Machine-learning estimates, not calculations

Crystal	Symmetry	Case	Theory	Remark	Result
monoclinic HfO2	P21/c	single F interstitial immediately neighbouring substitutional Br on the O site	estimated HSE06	-	equilibrium binding energy at the host's own trapped hole's level 0.5 eV
β-Ga2O3	-	complex of interstitial Fe and a Li_i interstitial	surrogate HSE06	-	binding energy (positive if they attract) (between neutral defects) 0.19 eV
3C-SiC	F-43m	vacancy of Si next to interstitial Li	ML-HSE06	shallow levels aren't counted	thermodynamic charge transition level (+1/0) from the valence band 0.39 eV
monoclinic ZrO2	P21/c	tungsten substituting for zirconium beside substitutional barium on the zirconium sublattice	ML-HSE06	-	energy lowering upon pairing, Ba_Zr(0) + W_Zr(+2) → Ba_Zr–W_Zr(+2) 0.26 eV
alpha-Al2O3	R-3c	Fe_Al-W_Al complex	ML-HSE06	-	reaction energy gain for Fe_Al(0) + W_Al(+2) → Fe_Al–W_Al(+2) 0.28 eV
zinc-blende AlAs	-	one N atom in an interstitial position paired with the Al monovacancy at nearest-neighbour distance	ML-predicted HSE06	shallow levels aren't counted	E(-1/-2) − E_VBM 1.23 eV
bixbyite Y2O3	-	Se(O) diffusing via V(O) carrying total charge +2	surrogate r2SCAN	-	long-range migration barrier 2.13 eV
zinc-blende ZnSe	F-43m	P_Se-Mn_i pair	ML-estimated HSE06	shallow levels aren't counted	energy of the +2/+1 transition below the conduction band bottom 1.92 eV